ML estimates for possibly hypothetical materials (not calculations)

* LiGeAsO5 [C2/c], arsenic-on-germanium antisite, defect formation energy minimized over growth conditions: ML-r2SCAN with HSE06 band edges (remark: further charges may be stable) formation energy with Fermi level in mid gap -0.44 eV
* Ag2PdAsO4 [P1], interstitial H: an ML model of the study of a defect (r2SCAN, against HSE06's band edges) (remark: further charges may be stable) defect's formation energy in mid-gap, under the growth that favours it 0.57 eV
* HfOSe [P4/nmm], cobalt-for-hafnium substitution: an ML model of the study of a defect (r2SCAN+rVV10, against HSE06's band edges) (remark: further charges may be stable) defect's formation energy in mid-gap, under the growth that favours it 2.28 eV
* CaS [Fm-3m], native sulfur interstitial, defect formation energy minimized over growth conditions: ML-r2SCAN+rVV10 with HSE06 band edges (remark: further charges may be stable) formation energy with Fermi level in mid gap 2.09 eV
* Mg4Te3Se [P-4m2], Pt on Te's site: an ML model of the study of a defect (r2SCAN, against HSE06's band edges) (remark: further charges may be stable) defect's formation energy in mid-gap, under the growth that favours it 2.50 eV
* Ge2SiS4 [P2_1/c], antimony-for-germanium substitution, defect formation energy minimized over growth conditions: ML-r2SCAN+rVV10 with HSE06 band edges (remark: further charges may be stable) formation energy with Fermi level in mid gap 0.80 eV
* Zn2OS [I-42d], interstitial hydrogen, defect formation energy minimized over growth conditions: ML-r2SCAN with HSE06 band edges (remark: further charges may be stable) formation energy with Fermi level in mid gap 0.71 eV
* Sr2ZnBiP [P2_1/m], holmium-for-strontium substitution, defect formation energy minimized over growth conditions: ML-r2SCAN+rVV10 with HSE06 band edges (remark: further charges may be stable) formation energy with Fermi level in mid gap 1.25 eV
* Na3La2CeS6 [C2/m], niobium-for-cerium substitution, defect formation energy minimized over growth conditions: ML-r2SCAN with HSE06 band edges (remark: further charges may be stable) formation energy with Fermi level in mid gap 0.97 eV
* Cd3TeSe2 [Pnma], selenium-on-tellurium antisite, defect formation energy minimized over growth conditions: ML-r2SCAN+rVV10 with HSE06 band edges (remark: further charges may be stable) formation energy with Fermi level in mid gap -0.05 eV
* PbSr3Ti4O12 [I4mm], fluorine-for-oxygen substitution: an ML model of the study of a defect (r2SCAN, against HSE06's band edges, with one trapped carrier's self-interaction removed) (remark: further charges may be stable) defect's formation energy in mid-gap, under the growth that favours it -0.41 eV
* Mg2Cd2Te3Se [C2], fluorine-for-tellurium substitution, defect formation energy minimized over growth conditions: ML-r2SCAN+rVV10 with HSE06 band edges (remark: further charges may be stable) formation energy with Fermi level in mid gap 1.64 eV
* In2Si6Se3S12 [P-1], bromine-for-selenium substitution, defect formation energy minimized over growth conditions: ML-r2SCAN+rVV10 with HSE06 band edges (remark: further charges may be stable) formation energy with Fermi level in mid gap 0.82 eV
* HgGaSbTe [R3m], interstitial hydrogen: an ML model of the study of a defect (r2SCAN+rVV10, against HSE06's band edges) (remark: further charges may be stable) defect's formation energy in mid-gap, under the growth that favours it 1.41 eV
* BeSnAsP [Cc], O on As's site: an ML model of the study of a defect (r2SCAN, against HSE06's band edges) (remark: further charges may be stable) defect's formation energy in mid-gap, under the growth that favours it 3.37 eV
* ordered Mg0.25Cd0.75Te [Amm2], aluminum-for-magnesium substitution, defect formation energy minimized over growth conditions: ML-r2SCAN+rVV10 with HSE06 band edges (remark: further charges may be stable) formation energy with Fermi level in mid gap -0.09 eV
* HgBeTe2 [I-42d], interstitial H: an ML model of the study of a defect (r2SCAN+rVV10, against HSE06's band edges) (remark: further charges may be stable) defect's formation energy in mid-gap, under the growth that favours it 1.92 eV
* Mg2Al2SnGe2 [Pm-3m], iron-for-tin substitution, defect formation energy minimized over growth conditions: ML-r2SCAN with HSE06 band edges (remark: further charges may be stable) formation energy with Fermi level in mid gap 1.86 eV
* ZnBe3Se4 [P-43m], lithium-for-beryllium substitution, defect formation energy minimized over growth conditions: ML-r2SCAN with HSE06 band edges (remark: further charges may be stable) formation energy with Fermi level in mid gap -0.30 eV
* BiSe2 [C2/m], sulfur-for-selenium substitution, defect formation energy minimized over growth conditions: ML-r2SCAN+rVV10 with HSE06 band edges (remark: further charges may be stable) formation energy with Fermi level in mid gap 0.05 eV
* In4Ga8Sb3As9 [P2_1], interstitial hydrogen, defect formation energy minimized over growth conditions: ML-r2SCAN with HSE06 band edges (remark: further charges may be stable) formation energy with Fermi level in mid gap 1.73 eV
* Sr3Al2S6 [C2/c], interstitial Sr, in the growth that favours it most: ML-r2SCAN with HSE06 band edges (remark: further charges may be stable) formation energy with Fermi level in mid gap 2.44 eV
* MgMoTeO6 [P2_12_12], arsenic-for-oxygen substitution, defect formation energy minimized over growth conditions: ML-r2SCAN+rVV10 with HSE06 band edges (remark: further charges may be stable) formation energy with Fermi level in mid gap 3.90 eV
* Sr2ZrO4 [P42/ncm], Al on Zr's site: an ML model of the study of a defect (r2SCAN, against HSE06's band edges, with one trapped carrier's self-interaction removed) (remark: further charges may be stable) defect's formation energy in mid-gap, under the growth that favours it 0.03 eV
* SrZnAsF [P4/nmm], N on As's site, in the growth that favours it most: ML-r2SCAN with HSE06 band edges (remark: further charges may be stable) formation energy with Fermi level in mid gap 2.07 eV
* In7Te10 [Pbam], interstitial iridium: an ML model of the study of a defect (r2SCAN+rVV10, against HSE06's band edges) (remark: further charges may be stable) defect's formation energy in mid-gap, under the growth that favours it 2.38 eV
* AgAlP2S6 [Fdd2], hydrogen-for-sulfur substitution, defect formation energy minimized over growth conditions: ML-r2SCAN with HSE06 band edges (remark: further charges may be stable) formation energy with Fermi level in mid gap 1.47 eV
* Y3CuGeS7 [P63], Al on Ge's site, in the growth that favours it most: ML-r2SCAN with HSE06 band edges (remark: further charges may be stable) formation energy with Fermi level in mid gap -0.13 eV
* CaMg14CrO16 [Pmmm], N on O's site: an ML model of the study of a defect (r2SCAN, against HSE06's band edges) (remark: further charges may be stable) defect's formation energy in mid-gap, under the growth that favours it 0.73 eV
* SrLaGa3O7 [Cmm2], bromine-for-oxygen substitution, defect formation energy minimized over growth conditions: ML-r2SCAN with HSE06 band edges (remark: further charges may be stable) formation energy with Fermi level in mid gap 0.87 eV
* Mg2InNbN4 [Pmn2_1], magnesium-on-indium antisite, defect formation energy minimized over growth conditions: ML-r2SCAN with HSE06 band edges (remark: further charges may be stable) formation energy with Fermi level in mid gap 0.63 eV
* Ag2Al2Te3Se [C2], magnesium-for-aluminum substitution, defect formation energy minimized over growth conditions: ML-r2SCAN+rVV10 with HSE06 band edges (remark: further charges may be stable) formation energy with Fermi level in mid gap 0.33 eV